ML estimates for real and hypothetical materials.

The (10-10) surface of Mg5Pd2 (P63/m) was studied in ML-r2SCAN, where its specific surface energy equals 0.99 J/m².
Ca2InNbO6 (P21/c) (at 300 K) was studied in ML-r2SCAN, where its isotopically pure lattice thermal conductivity equals 4.5 W/mK.
a (113)-oriented intermetallic YCoPdIn surface (P4/nmm) was studied in ML-r2SCAN, where its specific surface energy equals 1.37 J/m².
potassium sodium oxide (KNaO2) (P63/mmc) was studied in ML-r2SCAN, where its bulk modulus K equals 44.9 GPa.
Ca6Zn2HgSe9 (P21) was studied in ML-r2SCAN, where its static dielectric constant κ equals 14.4.
Within an ML model of the study of a defect (r²SCAN, against HSE06's band edges), interstitial Cl in YBiAl2O6 (P21/m) (remark: further charges may be stable) is found to have a defect formation enthalpy at mid-gap EF under the growth conditions most favourable to the defect of 7.69 eV.
Within ML-r2SCAN, C solute in hcp Co at 700 K is found to have a free energy of grain boundary segregation of -0.55 eV.
Within ML-r2SCAN, Ir and Ru on each other's sites in intermetallic VRu2Ir6 (C2/m) (charge: 0) is found to have a total energy change on exchanging the positions of two nearby atoms of -0.08 eV.
Sr incorporated on the La sublattice in F2HLa2N (Ibam) was studied in an ML model of the study of a defect (r²SCAN, against HSE06's band edges) (remark: further charges may be stable), where its defect formation enthalpy at mid-gap EF under the growth conditions most favourable to the defect equals 1.16 eV.
Pnnm Pd2B(110) on R-3m KLuS2(10-14), fit 2 was studied in ML-r²SCAN+rVV10 (remark: this method failed a lab check), where its work of interfacial separation equals 1.08 J/m².
C10F20O2Si (P-1) was studied in ML-HSE06, where its predicted band-gap energy equals 5.54 eV.
Within ML-r2SCAN, BO3Rh (Ibca) (remark: without LO-TO splitting) is found to have a maximum zone-center phonon frequency (no LO-TO splitting) of 1264 cm^-1.
magnesium indium oxide (Mg2In2O5) (R3m) (calculated at 300 K) was studied in ML-r2SCAN, where its isotopically pure lattice thermal conductivity equals 12.8 W/mK.
Cs6La2HgSb2As2 (P63/mmc) was studied in ML-r2SCAN, where its high-frequency dielectric constant ε∞ (r2SCAN) equals 7.44.
82.6TeO2·8.7Bi2O3·8.7SiO2 glass was studied in ML-r2SCAN (remark: a learned potential made the glass), where its static dielectric constant ε0 equals 21.6.
P21/m In6S7(001) deposited on P4/nmm LaOF(100) was studied in ML-r²SCAN+rVV10 with HSE06 band edges, where its valence band offset (In6S7 relative to LaOF) equals 2.36 eV.
The (010) surface of C5H8BrIN2OS (P-1) was studied in ML-r²SCAN+rVV10, where its VBM depth below vacuum equals 5.77 eV.
Within ML-r2SCAN, Ti2Au3Zn (P-3m1) is found to have an E_form of -0.37 eV per atom.
Within ML-r2SCAN, zinc tin oxide (Zn2Sn3O8) (P4332) is found to have a conduction-band effective mass of 0.265 m0.
Within ML-PBEsol, scandium gallium oxide (Sc11Ga5O5) (Pna21) is found to have a rigidity modulus of 60 GPa.
an I4/mmm WSi2(001) contact to 6H SiC(10-10) was studied in ML-r²SCAN+rVV10 with HSE06 band edges (remark: this method failed a lab check), where its n-type Schottky barrier height equals 1.44 eV.
BrNZn2 (Pnma) was studied in ML-DD-r²SCANH with spin-orbit coupling, where its predicted band-gap energy equals 3.73 eV.
Al2B2O10STa2 (P-1) (calculated at 300 K) was studied in ML-r2SCAN, where its isotopically pure lattice thermal conductivity equals 15.4 W/mK.
amorphous SiO2/HfO2 with an oxide layer of 75% Po and 25% Te was studied in ML-r2SCAN (remark: a learned potential made the glass; this method failed a lab check; the HfO2 is largely crystalline), where its Vt shift equals -0.891 V.
Within ML-r²SCAN with hybrid band edges, a-Ca0.9B0.1O1.05/GaAs (remark: a learned potential made the glass; this method failed a lab check) is found to have a conduction band offset (barrier for electrons) of 1.58 eV.
78HfO2·8ZrO2·8ZnO·6TiO2 glass was studied in ML-r²SCAN+rVV10 (remark: a learned potential made the glass), where its mass density ρm equals 8.70 g/cc.
The (10-12) face of tantalum platinum sulfide (Ta2PtS) (P63/mmc) was studied in ML-r2SCAN, where its electron work function equals 4.04 eV.
P-31m SrSb2O6(10-11) deposited on P63mc BeO(11-20), fit 2 was studied in ML-r²SCAN+rVV10 with HSE06 band edges, where its valence band offset (SrSb2O6 relative to BeO) equals -0.36 eV.
The (130) surface of BaCaFe2N6 (P42/n) was studied in ML-r2SCAN, where its specific surface energy equals 0.60 J/m².
H-terminated diamond(001) covered by Ti3Cu4 was studied in ML-r²SCAN with HSE06 band edges (remark: this method failed a lab check), where its n-type Schottky barrier height equals 4.69 eV.
Within ML-HSE06 + spin-orbit coupling, In0.25Ga0.75As0.625P0.375/In0.25Al0.75As0.5625P0.4375 on In0.3125Ga0.6875P(001) (remark: this method failed a lab check) is found to have a valence band offset (In0.25Ga0.75As0.625P0.375 relative to In0.25Al0.75As0.5625P0.4375) of 0.46 eV.
Within ML-r²SCAN+rVV10, Zn0.6Al0.4O0.613N0.392 glass (remark: a learned potential made the glass) is found to have a mass density ρm of 4.36 g/cc.